Output of a DFT surrogate for possibly hypothetical materials.

Ba2NpYbO6 (C2/m)
functional: ML-r²SCAN
hole mass: 6.9 m_e

ZnBe4Te5 (Cmc21)
functional: ML-r2SCAN, averaged at 300 K, over all directions
mean hole mass: 0.51 mₑ